Approximate values: calculated results with some random noise added.

Here the segregation energy with respect to a bulk site for wide sample 10 of the Si/amorphous Ti0.50Si0.50 interface with C in place of Si at site 1 of layer 1 (surrounded by 1 Ti and 4 Si) is given by approximate r2SCAN (VASP, relaxed, cutoff ev: 520, force limit: 0.015) as -0.45 eV.
Next is the S_Ge defect at film site 9 of Ge/a-Ti0.50Ge0.50 interface sample 2 (coordination environment: 6 Ti, 2 Ge), where approximate HSE06 with spin–orbit coupling puts the segregation energy with respect to a bulk site at about -2.49 eV.
Here the segregation energy with respect to a bulk site for the antimony atom replacing silicon at site 5 of layer 1, next to 4 Ti and 2 Si atoms, in wide sample 4 of an amorphous Ti0.50(Si,Ge)0.50 contact to Si0.5Ge0.5 is given by approximate HSE06 with spin–orbit coupling as about -0.79 eV.
The entry for P for Ge in plane 1 (site 4, with 2 Ti and 4 Ge as neighbours) at a contact of amorphous Ti0.50(Si,Ge)0.50 on Si0.5Ge0.5, sample 3 records the approximate r2SCAN (VASP, relaxed) segregation energy with respect to a bulk site as -1.03 eV.
Estimated segregation energy with respect to a bulk site for As for Si in plane 2 (site 3, with 4 Si as neighbours) at a contact of amorphous Ti0.33Si0.67 on Si, sample 4 (approximate r2SCAN (VASP, relaxed)): -0.68 eV.
Evaluating the segregation energy with respect to a bulk site for the As_Si defect coordinated to 2 Ge and 2 Si at site 2 in plane 3 of Si0.5Ge0.5/a-Ti0.62(Si,Ge)0.38 junction sample 1 with approximate r2SCAN (VASP, unrelaxed) gives -0.58 eV.
The approximate HSE06 with spin–orbit coupling number for the segregation energy with respect to a bulk site of Ga for Ge in plane 1 (site 4, with 2 Ti, 1 Ge and 2 Si as neighbours) at a contact of amorphous Ti0.33(Si,Ge)0.67 on Si0.5Ge0.5, sample 4 is about -0.56 eV.
[approximate r2SCAN (Ansatz, unrelaxed)] The segregation energy with respect to a bulk site for arsenic replacing silicon at site 2 (surrounded by 1 Ti and 4 Si) in atomic plane 2 of sample 26 of an amorphous Ti0.50Si0.50 contact on silicon is about -0.26 eV.
The table lists the approximate HSE06 (VASP, unrelaxed) segregation energy with respect to a bulk site for the P-on-Ge defect in atomic layer 3 (site 4, next to 3 Ge and 1 Si atoms) of the Si0.5Ge0.5/amorphous Ti0.50(Si,Ge)0.50 junction, sample 4 as -0.42 eV.
Approximate HSE06 with spin–orbit coupling | selenium replacing silicon at site 2 (surrounded by 1 Ti and 4 Si) in atomic plane 2 of sample 3 of an amorphous Ti0.50Si0.50 contact on silicon | segregation energy with respect to a bulk site | about -0.7 eV
In the approximate r2SCAN (VASP, relaxed) description of C_Ge at the a-Ti0.33(Si,Ge)0.67/Si0.5Ge0.5 interface (layer 1, site 3, neighbors: 1 Ti + 2 Ge + 1 Si, sample 2), the segregation energy with respect to a bulk site is about 0.20 eV.
The table lists the approximate HSE06 with spin–orbit coupling segregation energy with respect to a bulk site for the C_Si defect at film site 2 of Si/a-Ti0.50Si0.50 interface sample 3 (coordination environment: 4 Ti, 4 Si) as about -0.35 eV.
The approximate r2SCAN (VASP, relaxed) value of the segregation energy with respect to a bulk site for substitutional As on Si site 1 of plane 4, with 4 Si nearest neighbors, in sample 11 of an amorphous Ti0.50Si0.50 contact to Si is about -0.2 eV.
Based on approximate r2SCAN (VASP, relaxed), the segregation energy with respect to a bulk site for S_Ge at the a-Ti0.62(Si,Ge)0.38/Si0.5Ge0.5 interface (layer 3, site 3, neighbors: 1 Ti + 1 Ge + 2 Si, sample 3) is estimated at about -1.96 eV.
Entry for substitutional C on Ge site 24 (7 Ti neighbors) in the amorphous Ti0.50(Si,Ge)0.50 contact layer on Si0.5Ge0.5 (wide sample 6): approximate r2SCAN (Ansatz, on VASP's structure) segregation energy with respect to a bulk site = about -0.6 eV.
The approximate r2SCAN (VASP, unrelaxed, k points: 4) result for the segregation energy with respect to a bulk site of the Se_Si defect coordinated to 1 Ge and 3 Si at site 1 in plane 5 of Si0.5Ge0.5/a-Ti0.33(Si,Ge)0.67 junction sample 4 is -0.30 eV.
In approximate r2SCAN (VASP, relaxed), the segregation energy with respect to a bulk site associated with the boron dopant replacing silicon at site 8 of atomic plane 4 (coordinated by 4 Si) at the interface between silicon and amorphous Ti0.50Si0.50, wide sample 7 is -0.5 eV.
Using approximate r2SCAN (VASP, relaxed), we find that the segregation energy with respect to a bulk site for substitutional Ga on Si site 1 of plane 2, with 4 Si nearest neighbors, in sample 1 of an amorphous Ti0.50Si0.50 contact to Si is about -1.0 eV.
